Formula & Method & Interfacial energy [J/m²] \\
\hline
NiGa–AlN(10$\bar{1}$0) interface & ML-r²SCAN & 1.97 \\
PtBi–3C-SiC(001) interface & ML-r²SCAN & 0.82 \\
Pb on Cd2SeTe(001) & ML-r²SCAN & 0.27 \\
Zr$_3$Cu$_4$Si$_2$–InAlAs$_2$(001) interface & ML-r²SCAN & 0.31 \\
TaSn2 on GaN(10-10) & ML-r²SCAN & 1.35 \\
NbB–ZnO(10$\bar{1}$0) interface & ML-r²SCAN & 1.21 \\
TiGe2 on ZnS(110) & ML-r²SCAN & 0.66 \\
YZn$_3$–InAlAs$_2$(001) interface & ML-r²SCAN & -0.16 \\
Er5Ga3 on AlP(110) & ML-r²SCAN & -0.68 \\
AuSb$_2$–3C-SiC(110) interface & ML-r²SCAN & 2.11 \\
Cd–BP(001) interface & ML-r²SCAN & 0.96 \\
NbC–BAs(001) interface & ML-r²SCAN & 1.08 \\